Machine-learning estimates, not calculations

Within estimated r²SCAN+rVV10, Na(110) on top of W₂B(101) (remark: this method has passed no lab check, and failed one on pairs that react) is found to have a work of separation W_sep of 1.5 J m⁻².
Within estimated r²SCAN+rVV10, V(110) on top of ThO₂(110) (remark: this method failed a lab check: a work of adhesion's change between two substrates) is found to have a work of separation W_sep of 1.7 J m⁻².
cubic TiRe(111) on a tetragonal Hf₃Te₂(001) substrate was studied in estimated r²SCAN+rVV10, where its work of separation W_sep equals 1.9 J m⁻².
Within estimated r²SCAN+rVV10, cubic LiGa(111) on a cubic ThTe(110) substrate is found to have a work of separation W_sep of 1.2 J m⁻².
hexagonal InGaO₃(0001) on an orthorhombic SrCO₃(001) substrate was studied in estimated r²SCAN+rVV10, where its work of separation W_sep equals 0.9 J m⁻².
tetragonal Ta₂Ni(110) on a cubic CuI(111)A substrate was studied in estimated r²SCAN+rVV10 (remark: this method failed a lab check: work of separation), where its work of separation W_sep equals 2.2 J m⁻².
Within estimated r²SCAN+rVV10, cubic ZrC(100) on an orthorhombic LaFeO₃(100) substrate (remark: this method failed a lab check: work of separation) is found to have a work of separation W_sep of 1.3 J m⁻².
Within estimated r²SCAN+rVV10, tetragonal CuInSe₂(101) on a tetragonal AgGaSe₂(101) substrate is found to have a work of separation W_sep of 0.7 J m⁻².